Surrogate-model predictions

Formula & Symmetry & System & Method & Remark & Result \\
\hline
TiO2 & - & Ni interstitial in the +3 charge state, anatase & ML-predicted r2SCAN & - & migration enthalpy 0.89 eV \\
3C-SiC & - & O-on-Si substitution and Ba occupying one Si site on neighbouring sites & ML-predicted HSE06 & - & association energy for Ba_Si(0) + O_Si(+1) → Ba_Si–O_Si(+1) 2.48 eV \\
monoclinic ZrO2 & - & Be on Zr's site next to P on Zr's site & surrogate HSE06 & shallow levels aren't counted & +1/-1 charge-state transition energy above the VBM 1.4 eV \\
BAs & F-43m & -1 state of I_i, zinc-blende & ML-predicted r2SCAN & - & kinetic barrier to long-range diffusion 1.61 eV \\
HfO2 & Pca21 & I_O-Lu_Hf complex & surrogate HSE06 & shallow levels aren't counted & +4/+2 ionization level above the VBM 0.74 eV \\
bixbyite In2O3 & Ia-3 & interstitial Ni next to interstitial vanadium (V, which isn't a vacancy) & ML-estimated HSE06 & - & binding energy of the complex for (Niᵢ-vanadiumᵢ)³⁺ formed from Niᵢ⁺ + vanadiumᵢ²⁺ (positive if bound) -0.26 eV \\
β-Ga2O3 & - & single Zr atom replacing Ga immediately neighbouring an interstitial Li atom & ML-estimated HSE06 & - & charge-conserving binding energy for Zr_Ga(+1) + Li_i(+1) → Zr_Ga–Li_i(+2) -0.39 eV \\
α-quartz SiO2 & - & 1NN complex of a single F interstitial with a single Ca atom replacing Si & ML-HSE06 & - & reaction energy gain for Ca_Si(-1) + F_i(-1) → Ca_Si–F_i(-2) 0.59 eV \\
diamond cubic Si & - & Co_i-Mn_i complex & ML-HSE06 & - & neutral-state association energy 0.75 eV \\
wurtzite GaN & P63mc & nearest-neighbour pair of one Ge atom in place of a host Ga atom and an interstitial Mn atom & ML-estimated HSE06 & shallow levels aren't counted & location of ε(+3/+2) above the valence band edge 1.03 eV \\
α-Al2O3 & R-3c & N_O-Se_O pair & ML-predicted HSE06 & shallow levels aren't counted & distance of the 0/-1 level below the conduction band 4.77 eV \\
wurtzite ZnO & - & Cu on Zn's site next to Te on O's site & ML-predicted HSE06 & shallow levels aren't counted & E(+3/+2) − E_VBM 0.07 eV \\